Machine-learning estimates for possibly hypothetical materials (not simulated directly)

[ML-r2SCAN+rVV10] melt-quenched amorphous Se0.72In0.15As0.13 (remark: a learned potential made the glass): E_form = -0.2 eV atom⁻¹
[ML-r²SCAN] amorphous Zr79B21 (remark: a learned potential made the glass): E_form = -0.1 eV atom⁻¹
[ML-r2SCAN+rVV10] amorphous Ga33Sb32Se35 (remark: a learned potential made the glass): E_form = -0.3 eV atom⁻¹
[ML-r2SCAN+rVV10] melt-quenched amorphous S0.68Ge0.21Zn0.11 (remark: a learned potential made the glass): E_form = -0.3 eV atom⁻¹
[ML-r2SCAN+rVV10] melt-quenched amorphous Te0.95S0.05 (remark: a learned potential made the glass): E_form = 0.1 eV atom⁻¹
[ML-r2SCAN+rVV10] melt-quenched amorphous Zr0.64Al0.36O1.82 (remark: a learned potential made the glass): E_form = -3.5 eV atom⁻¹
[ML-r2SCAN+rVV10] melt-quenched amorphous Zn0.35In0.24Te0.24S0.17 (remark: a learned potential made the glass): E_form = -0.4 eV atom⁻¹
[ML-r2SCAN+rVV10] melt-quenched amorphous Si0.53La0.47O1.77 (remark: a learned potential made the glass): E_form = -3.4 eV atom⁻¹
[ML-r2SCAN+rVV10] non-crystalline SiBNO (atomic ratio Si:B:N:O = 13:50:17:20, mass density 2.592 g cm⁻³) (remark: a learned potential made the glass): E_form = -0.8 eV atom⁻¹
[ML-r²SCAN] a-La0.84Ta0.1Fe0.06 (remark: a learned potential made the glass): E_form = 0.1 eV atom⁻¹
[ML-r2SCAN+rVV10] melt-quenched amorphous Sn0.44Ge0.36Se0.2 (remark: a learned potential made the glass): E_form = 0.0 eV atom⁻¹
[ML-r2SCAN+rVV10] a-W (density 3.674 g/cm³) (remark: a learned potential made the glass): E_form = 0.5 eV atom⁻¹